Estimated by a model fitted to DFT

Calculations on the complex formed by substitutional C on the O site and a Cu interstitial in alpha-Al₂O₃ in R-3c with estimated HSE06 hybrid DFT (remark: shallow levels aren't counted) yield an ε(4+/3+) − Ev of 1.91 eV. With ML-r2SCAN meta-GGA, we obtain for B migration by the vacancy mechanism in Si in Fd-3m (diamond-cubic, on Si's site, paired with a vacancy of Si, charge -2) a migration barrier of 2.16 eV. Calculations on the complex formed by substitutional Cl on the N site and substitutional La on the Al site in AlN with ML-estimated HSE06 hybrid DFT yield an Eb (positive means attraction) for Cl_N⁺ + La_Al⁰ -> (Cl_N–La_Al)⁺ of 0.53 eV. With ML-predicted r2SCAN meta-GGA, we obtain for the P–vacancy pair moving on the La sublattice in hexagonal La₂O₃ in P-3m1 (1- charge state) a migration barrier of 2.08 eV. Calculations on the complex formed by substitutional Fe on the Ga site and substitutional Mo on the Ga site in β-Ga₂O₃ with ML-estimated HSE06 hybrid DFT (remark: shallow levels aren't counted) yield an ε(3+/2+) − Ev of 1.24 eV. Calculations on the complex formed by a Li interstitial and a native O interstitial in HfZrO₄ in Pc (ordered alloy) with ML-estimated HSE06 hybrid DFT (remark: shallow levels aren't counted) yield an ε(+/−) − Ev of 2.04 eV. With ML-predicted HSE06 hybrid DFT, we obtain for the complex formed by substitutional Si on the O site and substitutional Ta on the Hf site in m-HfO₂ an Eb (positive means attraction) for Si_O⁶⁺ + Ta_Hf⁺ -> (Si_O–Ta_Hf)⁷⁺ of -1.27 eV. Calculations on the complex formed by substitutional Hf on the Zr site and substitutional W on the Zr site in monoclinic ZrO₂ in P2₁/c with ML-HSE06 hybrid DFT yield an Eb (positive means attraction) for Hf_Zr⁰ + W_Zr⁺ -> (Hf_Zr–W_Zr)⁺ of 0.03 eV. Calculations on the complex formed by substitutional Hf on the Ga site and a H interstitial in GaN with estimated HSE06 hybrid DFT (remark: shallow levels aren't counted) yield an ε(2+/0) − Ev of 2.1 eV. Calculations on the complex formed by substitutional Cl on the C site and a N interstitial in 4H-SiC in P6₃mc with ML-predicted HSE06 hybrid DFT yield an Eb (positive means attraction) for Cl_C²⁺ + Nᵢ⁻ -> (Cl_C–Nᵢ)⁺ of 2.05 eV. Calculations on the complex formed by substitutional B on the In site and substitutional C on the In site in InP with ML-estimated HSE06 hybrid DFT yield an Eb (positive means attraction) for B_In⁰ + C_In⁺ -> (B_In–C_In)⁺ of 0.1 eV. Calculations on the complex formed by Cr on a lattice site and a Li interstitial in Ge with estimated HSE06 hybrid DFT yield an Eb (positive means attraction) for Cr_Ge⁰ + Liᵢ⁺ -> (Cr_Ge–Liᵢ)⁺ of 0.17 eV. With estimated r2SCAN meta-GGA, we obtain for the Zr–vacancy pair moving on the C sublattice in diamond-cubic C in Fd-3m (1- charge state) a migration barrier of 8.99 eV. With ML-estimated HSE06 hybrid DFT, we obtain for Sr on W's site next to a vacancy of Se in 2H-WSe2 in P63/mmc (remark: shallow levels aren't counted) an ε(+/0) − Ev of 0.12 eV. With estimated HSE06 hybrid DFT, we obtain for the complex formed by substitutional F on the O site and substitutional P on the In site in cubic In₂O₃ an Eb (positive means attraction) for neutral pair from neutral constituents of 0.63 eV. Calculations on Al on Zn's site next to Be on Zn's site in wurtzite ZnO in P63mc with ML-HSE06 hybrid DFT yield an Eb (positive means attraction) for Fermi level at the valence band maximum of -0.15 eV. With ML-HSE06 hybrid DFT, we obtain for interstitial Co next to interstitial N in rutile TiO2 in P42/mnm an Eb (positive means attraction) for Fermi level in the middle of the gap of 0.25 eV. Calculations on interstitial Hf (Hfᵢ) diffusion in zircon-type ZrSiO₄ in I4₁/amd (4+ charge state) with ML-predicted r2SCAN meta-GGA yield a migration barrier of 1.11 eV. With ML-HSE06 hybrid DFT, we obtain for the complex formed by substitutional C on the Si site and substitutional Te on the O site in low quartz (SiO₂) an Eb (positive means attraction) for C_Si⁰ + Te_O⁺ -> (C_Si–Te_O)⁺ of 2.04 eV. Calculations on the complex formed by a Zn-on-S antisite and a K interstitial in zinc-blende ZnS in F-43m with estimated HSE06 hybrid DFT (remark: shallow levels aren't counted) yield an ε(5+/3+) − Ev of 0.05 eV. Calculations on the complex formed by an O-site vacancy and a Cl interstitial in MgO with ML-estimated HSE06 hybrid DFT (remark: shallow levels aren't counted) yield an Ec − ε(2+/+) of 4.34 eV. With surrogate HSE06 hybrid DFT, we obtain for the complex formed by substitutional Na on the Ge site and substitutional Se on the O site in argutite (GeO₂) an Eb (positive means attraction) for Na_Ge²⁻ + Se_O⁰ -> (Na_Ge–Se_O)²⁻ of 1.37 eV. Calculations on Fe on Si's site next to a vacancy of Si in β-Si3N4 in P63/m with ML-predicted HSE06 hybrid DFT (remark: shallow levels aren't counted) yield an ε(0/−) − Ev of 1.07 eV.